Estimates for ideal, clean interfaces

estimated r2SCAN+rVV10 gives TaSb₂ (101̄) (C2/m) grown on ZrB₂ (0001) (P6/mmm) a work of separation of 2.72 J/m².

estimated r2SCAN+rVV10 gives YAg (110) (Pm3̄m) grown on TaP (103) (I4₁md) a work of separation of 2.5 J/m².

estimated r2SCAN+rVV10 gives ErMg (100) (Pm3̄m) grown on ZrO₂ (100) (Pca2₁) (remark: this method failed a lab check: work of separation) a work of separation of 3.01 J/m².

estimated r2SCAN+rVV10 gives P6/mmm YSi2(10-11) on Pnma Nb2C(100) a work of separation of 2.81 J/m².

estimated r2SCAN+rVV10 gives CuPd (110)/Pd₂Si (0001) (remark: this method has passed no lab check, and failed one on pairs that react) a work of separation of 3.08 J/m².

estimated r2SCAN+rVV10 predicts that P42/mnm MoO2(101) on R-3m BaGeF6(01-12) (remark: this method failed a lab check: work of separation) has a work of separation of 1.05 J/m².

estimated r2SCAN+rVV10 predicts that YB₆ (111) (Pm3̄m) grown on MoO₂ (100) (P2₁/c) has a work of separation of 2.19 J/m².

estimated r2SCAN+rVV10 gives HfN (100) (Fm3̄m) grown on Ca₃PN (100) (Pm3̄m) (remark: this method failed a lab check: work of separation) a work of separation of 1.81 J/m².

estimated r2SCAN+rVV10 gives P63/mmc Ti(10-11) on P63/mmc Re(10-10) a work of separation of 5.49 J/m².

estimated r2SCAN+rVV10 gives MoP₂ (111) (Cmc2₁) grown on VB₂ (101̄1) (P6/mmm) a work of separation of 2.72 J/m².

estimated r2SCAN+rVV10 gives SrGa₄ (101) (I4/mmm) grown on TaN (112̄0) (P6̄2m) a work of separation of 1.46 J/m².

estimated r2SCAN+rVV10 gives IrO₂ (110) (P4₂/mnm) grown on K₂HgO₂ (001) (I4/mmm) (remark: this method failed a lab check: work of separation) a work of separation of 0.66 J/m².

estimated r2SCAN+rVV10 predicts that MgBr₂ (0001) (P3̄m1) grown on KH (100) (Fm3̄m) has a work of separation of 0.14 J/m².

estimated r2SCAN+rVV10 gives SnSe (010) (Cmcm) grown on ZnIn₂Te₄ (100) (I4̄) a work of separation of 0.26 J/m².

estimated r2SCAN+rVV10 gives Nb₅Te₄ (110) (I4/m) grown on BiOF (001) (P4/nmm) (remark: this method failed a lab check: work of separation) a work of separation of 0.62 J/m².

estimated r2SCAN+rVV10 predicts that Cmcm TaB(001) on P21/m MoTe2(001) has a work of separation of 1.4 J/m².

estimated r2SCAN+rVV10 gives BaNb₄O₆ (100) (P4/mmm) grown on Cu₂CdGeSe₄ (001) (I4̄2m) (remark: this method failed a lab check: work of separation) a work of separation of 1.79 J/m².

estimated r2SCAN+rVV10 gives Au (110) (Fm3̄m) grown on InSe (0001) (P6̄m2) (remark: this method failed a lab check: work of separation) a work of separation of 0.64 J/m².

estimated r2SCAN+rVV10 predicts that ZrMo₂ (100) (Fd3̄m) grown on NbGa₃ (001) (I4/mmm) has a work of separation of 4.26 J/m².

estimated r2SCAN+rVV10 predicts that ZrS₃ (001) (P2₁/m) grown on NdAlO₃ (112̄0) (R3̄c) has a work of separation of 0.52 J/m².

estimated r2SCAN+rVV10 gives Rh (001)/W-ended W₂B (001) (remark: this method has passed no lab check, and failed one on pairs that react) a work of separation of 6.66 J/m².

estimated r2SCAN+rVV10 predicts that CoB (210) (Pnma) grown on HfW₂ (110) (Fd3̄m) has a work of separation of 4.89 J/m².

estimated r2SCAN+rVV10 predicts that MnF₂ (100) (P4₂/mnm) grown on Sr₂Ta₂O₇ (010) (Cmcm) has a work of separation of 0.53 J/m².

estimated r2SCAN+rVV10 gives Ni₃Se₂ (101̄1) (R32) grown on BaCu₂S₂ (100) (Pnma) (remark: this method failed a lab check: work of separation) a work of separation of 0.94 J/m².